According to ML-r2SCAN, amorphous Si0.71Mg0.29OxNy (N/(N+O) = 0.1) (remark: a learned potential made the glass) has a static dielectric constant of 6.08.

At the ML-r2SCAN and r2SCAN+rVV10 level, tetragonal Al2 Cu1 Li1 S4 (I-4, No. 82) shows a static k value of 7.0.